# ML estimates for known or invented materials (not simulated directly)

## Zr2TlN (space group P6_3/mmc, No. 194)
ML-r2SCAN results
remark: without LO-TO splitting
highest Γ-point phonon frequency: 500 cm^-1

## NaBr(100)/FeP2(010) interface
ML-r2SCAN+rVV10 with HSE06 band edges results
E_v(NaBr) - E_v(FeP2): -1.39 eV

## Cu3Hg(OH)6Cl2 (space group R-3m, No. 166)
ML-r2SCAN+U and HSE06 results
static relative permittivity: 7.3

## Pb4Hf3TeO13(11-20) surface (space group R3m, No. 160)
ML-r2SCAN results
surface energy per unit area: 1.06 J m-2

## Tl2SiSe3 (space group P-1)
ML-r2SCAN results
modulus of rigidity (G): 6.5 GPa

## Pd4CoTe (space group Cmcm)
ML-r2SCAN results
heat of formation: -0.11 eV atom⁻¹

## crystalline Sn3Al gate electrode on amorphous Al2O3
ML-r2SCAN results
remark: a learned potential made the glass
unrelaxed work of separation: 0.97 J m-2

## AgSnSe (space group Pmn21)
ML-r2SCAN results
estimated energy gap: 0.00 eV

## Rh3Ta gate electrode on amorphous SiO2
ML-r2SCAN results
remark: a learned potential made the glass; this method failed a lab check
effective work function: 4.40 eV

## C10H8CoN2S2 (space group C2/c, No. 15), calculated at 300 K
ML-r2SCAN results
monoisotopic lattice thermal conductivity: 1.74 W m-1 K-1

## ClCaCo2Si2 (space group P4mm, No. 99)
ML-r2SCAN results
heat of formation: -0.78 eV atom⁻¹

## ZrPWN2 (space group P3m1), (01-13) surface
ML-r2SCAN results
workfunction: 4.19 eV

## Au(111)/rhombohedral trifluoride-structured AlF3(10−10)
ML-r2SCAN+rVV10 with HSE06 band edges results
n-type Schottky barrier: 2.91 eV

## Mn16Nb2FeB2Rh2 (space group P2_1, No. 4)
ML-r2SCAN results
electron-phonon resistivity at 300 K: 162 μΩ-cm

## K2ErScNb2O9 (space group P2_1/m, No. 11)
ML-r2SCAN results
remark: 4f levels left out
estimated energy gap: 3.12 eV

## AgNb3Te6 (space group Cmc2_1, No. 36)
ML-r2SCAN results
modulus of rigidity (G): 20.2 GPa